Values estimated by a neural network for possibly hypothetical materials:

SiGe (110) covered by ScRe₂ was studied in ML-r²SCAN with HSE06 band edges (remark: this method failed a lab check), where its electron Schottky barrier equals 0.51 eV.
Within ML-r²SCAN+rVV10 with HSE06 band edges, a film of rhombohedral B₆As (011̄2) on trigonal CaMg₂Sb₂ (0001) is found to have a VBO (B₆As relative to CaMg₂Sb₂) of -1.26 eV.
the Bi (0001)/monolayer ZrS₃ junction was studied in ML-r²SCAN+rVV10, where its energy per unit area to separate the interface into unrelaxed slabs equals 0.31 J/m².
the CuCrTeO₆(110) surface in P4₂nm, #102 was studied in ML-DFT-r2SCAN, where its E_surf equals 0.90 J/m².
Mg₂HfRh₃ in P3̄m1, #164 was studied in ML-DFT-r2SCAN, where its bulk modulus equals 153 GPa.
Lu₃NiC₄ in Immm, #71 was studied in ML-DFT-r2SCAN, where its shear modulus equals 110 GPa.
Within ML-HSE06 + spin-orbit coupling, the interface of CdSe with GaSb (substrate: Zn₀.₁₂₅Cd₀.₈₇₅Se(001)) (remark: this method failed a lab check) is found to have a VBO (CdSe relative to GaSb) of -1.45 eV.
Within ML-DFT-HSE06, Mn₃In₁₀Ni₂O₂₀ in Fd3̄m, #227 is found to have an electronic contribution to the dielectric constant of 4.04.